Estimates, from a fitted model

For each compound: ML-estimated fundamental gap [eV]; ML-estimated average atomic volume [Å³]; ML-estimated bulk modulus [GPa]
rhombohedral LaZn3Sb3 (lanthanum zinc antimonide) (#148) is 0.10 26.1 54
Zn2SnTe4 (zinc tin telluride) is 1.1 31.1 30.6
S0.75Se1.25W is 1.8 19.33 54
CuF0.25I0.75 is 2.6 23.8 40.4
Zn3P5O is 1.6 18.09 73
Sb0.51Bi0.49SI is 1.7 29.7 22.6
Zn(YS2)2 is 2.8 23.6 72
H5PbSi2OIN6 is 2.7 13.51 25.7
cubic In0.14Al0.86P (indium aluminum phosphide) (#216) is 2.4 21.2 86
BaAl2S4 (barium aluminum sulfide) is 5.0 25.1 37.6
Zn0.3Ga0.7P0.9S0.1 is 2.2 20.1 81
MgI (magnesium iodide) is 2.5 29.9 25.5
Li5SiAs3 is 1.7 17.47 40.5
Li0.9Zn0.1Ga0.21Ge1.79N3 is 3.7 11.35 140
Al2GaAg3S6 (aluminum gallium silver sulfide) is 3.1 21.0 69
Pd0.2Cd0.8O is 1.5 12.87 146
Na0.85K0.15OsO3 is 0.06 11.58 146
RbYb2CuSe4 (rubidium ytterbium copper selenide) is 1.2 25.5 49.4
Sm2AlTlS5 (samarium aluminum thallium sulfide) is 2.4 24.2 51
Sr3Cr1.07Mn0.93O8 (strontium chromium manganese oxide) is 1.5 13.53 85
Ge0.06Si0.94O2 is 8.1 12.84 44.0
Nb0.85CoSb0.75Sn0.25 is 0.36 17.29 155
Cs2H9C3S3O16 is 7.0 12.71 16.9
Zn(SbS3)2 is 1.8 23.0 31.2